Learned estimates of DFT results for possibly hypothetical materials

- CaB$_{2}$Te$_{6}$ [Cmce]: ML-HSE06 estimated E$_{g}$ 1.42 eV
- amorphous Fe-B-P (25 at.% B and 12 at.% P, balance Fe): ML-r²SCAN (remark: a learned potential made the glass; the modulus is about 15% above a fully relaxed glass's) Young's modulus (Y) 186 GPa
- amorphous Fe90Mg10 oxynitride with 80% N: ML-r2SCAN+rVV10 (remark: a learned potential made the glass) density (d) 5.25 g/cm³
- Ca [P6$_{3}$/mmc], single tin impurity atom: ML-r²SCAN solution energy relative to the elemental solute -1.50 eV
- Pnma SnSe(100) on I-42d AgAlTe2(101): ML-r2SCAN+rVV10 with HSE06 band edges valence band offset E$_{v}$(SnSe) − E$_{v}$(AgAlTe$_{2}$) 0.36 eV
- NaAsSe$_{2}$ [Cc]: ML-r2SCAN+rVV10 formation energy -0.62 eV atom⁻¹
- RbAg$_{2}$TaS$_{4}$ (rubidium silver tantalum sulfide) [Ama2]: ML-HSE06 estimated E$_{g}$ 3.05 eV
- RuAl(110) on Al-ended Ti3AlC2(0001) (312 MAX structure): ML-r2SCAN+rVV10 (remark: this method failed a lab check) work of separation 3.97 J/m²
- ScIn3O3 [P1], Sc and In on each other's sites, charge: 0: ML-r²SCAN formation energy of a close antisite pair 1.72 eV
- ScCr4Ir15 [P4/mmm], (001) surface: ML-r²SCAN surface energy per unit area 2.81 J/m²
- two-layer COI: ML-r2SCAN+rVV10 (remark: this method failed a lab check) work of separation 0.198 J/m²
- Ti-Ta-Pd compound TiTaPd$_{6}$ [P4/mmm]: ML-r²SCAN formation energy -0.49 eV atom⁻¹
- amorphous zirconium silicon calcium oxide (Zr$_{0.73}$Si$_{0.2}$Ca$_{0.07}$O$_{1.93}$): ML-r2SCAN+rVV10 (remark: a learned potential made the glass) density (d) 4.70 g/cm³
- amorphous lithium lanthanum germanium oxide (Li$_{0.41}$La$_{0.3}$Ge$_{0.29}$O$_{1.235}$): ML-r2SCAN+rVV10 (remark: a learned potential made the glass) density (d) 4.79 g/cm³
- amorphous SiScON (32 at.% Si, 4.4 at.% Sc, 49.6 at.% O and 14 at.% N): an ML model of a learned potential mass per unit volume 2.57 g/cm³
- Sc-Os-Mg compound Sc$_{5}$Os$_{4}$Mg [P4/m], (100) surface: ML-r²SCAN surface energy per unit area 1.83 J/m²
- Zr$_{5}$Sb$_{4}$ (zirconium antimonide) [Cmce], (100) surface: ML-r2SCAN+rVV10 surface energy per unit area 1.12 J/m²
- Fe$_{4}$SnAs$_{3}$ (iron tin arsenide) [Pm], (210) surface: ML-r²SCAN surface energy per unit area 0.86 J/m²
- Sb$_{6}$O$_{5}$F$_{8}$ [P1]: ML-r2SCAN+rVV10 effective mass of a hole (m*$_{h}$) 5.4 mₑ
- Rh(111)–LaOBr(001) interface: ML-r2SCAN+rVV10 with HSE06 band edges n-type barrier height 1.69 eV
- monolayer WSe$_{2}$ in contact with 1T-TaS$_{2}$: ML-r2SCAN+rVV10 with HSE06 band edges (remark: this method failed a lab check) n-type barrier height 1.54 eV
- Zn$_{9}$Cd$_{6}$Sb$_{10}$P$_{8}$ [P1]: ML-HSE06 electronic dielectric constant 13.2
- Li$_{4}$Ca$_{2}$Cu$_{4}$Si$_{2}$S$_{5}$ [F$\bar{4}$3m], Mg substituting for S: ML-HSE06 (remark: further charges may be stable) (-/0) defect level above the top of the valence band 1.07 eV
- CsTlMo2O8 [P-3m1]: ML-r²SCAN effective mass of a hole (m*$_{h}$) 4.8 mₑ
- Tl$_{3}$AlP$_{4}$ (thallium aluminum phosphide) [P$\bar{4}$3m], P self-interstitial, optimal growth conditions for forming the defect: ML-r2SCAN with HSE06 band edges (remark: further charges may be stable) formation energy with the Fermi level at midgap 2.25 eV
- ScSbO$_{4}$ [Cmc2$_{1}$]: ML-r²SCAN estimated E$_{g}$ 2.96 eV
- Pnnm CrB4(100) on C2/m MgV2O6(001): ML-r2SCAN+rVV10 with HSE06 band edges (remark: this method failed a lab check) n-type barrier height 0.60 eV
- K$_{3}$IO$_{5}$ [Cmcm], F substituting for O: ML-DD-RSH-CAM (remark: further charges may be stable) (0/+) defect level above the top of the valence band 3.76 eV
- amorphous In-Se-Te-As (36 at.% Se, 18 at.% Te and 10 at.% As, balance In): ML-r2SCAN+rVV10 (remark: a learned potential made the glass) density (d) 5.57 g/cm³
- Na$_{3}$Br$_{2}$Cl [P2$_{1}$2$_{1}$2]: ML-r2SCAN+rVV10 bulk elastic modulus 21.5 GPa
- Zn5Cr2N7 [Cc]: ML-r²SCAN plasma energy 0.71 eV
- amorphous Zr0.6Be0.4O1.6 on monolayer MoTe2: ML-r2SCAN with hybrid band edges (remark: a learned potential made the glass; this method failed a lab check) ΔE$_{c}$ (Zr$_{0.6}$Be$_{0.4}$O$_{1.6}$ relative to MoTe$_{2}$) 1.78 eV